Estimated by a model fitted to DFT

Q: What does surrogate DFT-r2SCAN give for vacancy-mediated iodine diffusion on the oxygen sublattice in GeO2 [P3121, No. 152] (α-quartz, singly positive)?
A: The migration barrier is 3.49 eV.

Task: estimate the ML-estimated DFT-r2SCAN result for palladium diffusing interstitially in Y3Al5O12 [Ia-3d, No. 230] (garnet, net charge 0).
Answer: migration barrier 0.58 eV

Q: What does ML-estimated DFT-r2SCAN give for boron diffusing interstitially in Sc2O3 [Ia-3, No. 206] (bixbyite, singly negative)?
A: The migration barrier is 2.03 eV.

Q: What does ML-DFT-r2SCAN give for Fe migration by the interstitial mechanism in ZnO [P63mc] (wurtzite, charge +1)?
A: The migration barrier is 0.47 eV.

Q: What does ML-DFT-HSE06 give for Pt migration by the interstitial mechanism in CdTe [F-43m] (zinc-blende, charge +2)?
A: The migration barrier is 0.83 eV.

Task: estimate the ML-estimated DFT-HSE06 result for platinum diffusing interstitially in YF3 [Pnma, No. 62] (orthorhombic, net charge 0).
Answer: migration barrier 1.18 eV

Task: estimate the ML-DFT-r2SCAN result for vacancy-mediated tellurium diffusion on the nitrogen sublattice in AlN (doubly positive).
Answer: migration barrier 4.63 eV

Task: estimate the surrogate DFT-r2SCAN result for Ga migration by the interstitial mechanism in C [Fd-3m] (diamond-cubic, charge 0).
Answer: migration barrier 2.76 eV

Q: What does ML-DFT-r2SCAN give for vacancy-mediated arsenic diffusion on the titanium sublattice in TiSi2 [Fddd, No. 70] (C54)?
A: The migration barrier is 3.8 eV.

Task: estimate the ML-estimated DFT-r2SCAN result for Re migration by the vacancy mechanism in Al2O3 [R-3c] (corundum, on Al's site, paired with a vacancy of Al, charge -4).
Answer: migration barrier 2.8 eV

Q: What does ML-DFT-r2SCAN give for Nb migration by the interstitial mechanism in MoS2 [P63/mmc] (bulk 2H, charge +2)?
A: The migration barrier is 1.61 eV.

Task: estimate the ML-predicted DFT-HSE06 result for niobium diffusing interstitially in In2O3 [Ia-3, No. 206] (bixbyite, triply positive).
Answer: migration barrier 1.72 eV